Estimates for ideal, clean interfaces

## tetragonal niobium phosphide (101)/orthorhombic hafnium monosilicide (001) interface
ML-predicted r2SCAN+rVV10 results
interfacial work of separation: 2.79 J/m²

## rhombohedral MgAl2Se4(0001)/monoclinic yttrium niobate (22-1) interface
ML-predicted r2SCAN+rVV10 results
interfacial work of separation: 0.36 J/m²

## tetragonal dimolybdenum nitride (001)/tetragonal Sr4P2O(110) interface
ML-predicted r2SCAN+rVV10 results
remark: this method failed a lab check: work of separation
interfacial work of separation: 0.92 J/m²

## yttrium(0001)/lead fluoride (111)
ML-predicted r2SCAN+rVV10 results
remark: this method failed a lab check: a work of adhesion's change between two substrates
interfacial work of separation: 2.69 J/m²

## cubic TiRu(110)/cubic LaPb3(110) interface
ML-predicted r2SCAN+rVV10 results
interfacial work of separation: 2.35 J/m²

## scheelite-type CaZnF4(001)/monoclinic tantalum oxynitride (100) interface
ML-predicted r2SCAN+rVV10 results
interfacial work of separation: 2.26 J/m²

## triclinic Bi4O7(010)/hexagonal yttrium fluorosulfide (0001) interface
ML-predicted r2SCAN+rVV10 results
interfacial work of separation: 1.58 J/m²

## tetragonal silver gallium sulfide (101)/orthorhombic palladium diselenide (001) interface
ML-predicted r2SCAN+rVV10 results
interfacial work of separation: 0.4 J/m²